Estimates, from a fitted model

Columns: ML-estimated band gap [eV]; ML-estimated room-temperature thermal conductivity [W/mK]; ML-estimated Debye temperature [K]; ML-estimated highest optical phonon frequency [THz]; ML-estimated volume per atom V₀ [Å³/atom]
ZnW0.45Mo0.55O4: 3.47 2.06 345 28.3 12.8
Mn0.4Cd0.6GeN2: 2.18 9.7 457 24.1 12.8
CdTe0.12Se0.88: 1.58 2.97 179 5.84 29
Cs3Sb2Br2.68I6.32: 2.08 0.266 115 5.39 44
Ga0.95In0.05Sb: 0.66 13.5 265 6.82 29
Bi0.46P1.54Se2.91S0.09: 1.61 0.90 166 15.7 26
Mg3Mn4AlS14: 2.07 2.02 355 14.3 20
MnH5CN2Cl3: 4.35 1.48 270 81.3 13.9
Co6P2.4As1.6PbCl6: 1.07 2.26 296 13.5 17.7
Na2MgSe2O6: 5.19 2.04 391 25.0 13.2
MnI1.98Cl0.02: 4.16 1.43 138 5.53 34
Rb4CrBr2O10 (P21/c): 2.88 0.90 217 27.0 18.4
K2SnAu2Se0.4S3.6: 2.59 0.67 143 11.0 27
SrV2SeO8: 2.44 1.73 345 29.5 13.9
H8AuIn2O2BrN4: 2.64 1.42 248 85.5 11.9
Pt2Ga2O7: 2.17 16.8 477 22.5 10.3
Na0.8In0.9Ge0.1Se2: 2.49 0.88 183 7.78 27
Cd0.38Ca0.62O: 3.88 4.90 478 14.2 13.5
Li3PSe4: 2.52 1.76 209 14.5 23
BaAl2S4: 5.01 1.95 291 15.7 25
Al0.98Cr0.02F3: 6.89 10.0 606 21.1 11.1
MnSr2S3: 2.66 2.26 306 9.09 24
Na2ZnSi: 0.81 2.35 314 9.67 23
IrS3: 1.72 12.3 391 14.5 16.4
Cd3Cs0.1Ag0.9AsS6: 2.11 0.65 209 12.2 24
Sr2.25Ca0.75SbN: 1.22 1.91 308 9.08 27
Er3Al0.5Si0.9Ge0.1S7: 2.64 1.07 307 16.3 20
H2GeO2: 4.57 2.63 291 77.8 11.6
TlI3: 1.46 0.444 92.1 4.60 41
Zr0.28Ti0.72SnSe3 (#62): 0.69 0.79 200 8.68 25
YKRb2I6: 3.70 0.53 111 5.11 46
V0.97Ge0.03Cl3 (R-3): 1.96 1.79 216 11.9 23